Estimated by a model fitted to DFT

| crystal | system | method | binding energy (positive if they attract) (between neutral defects) [eV] |
|---|---|---|---|
| germanium | substitutional sulfur complexed with substitutional cadmium | ML-estimated HSE06 hybrid DFT | 2.64 |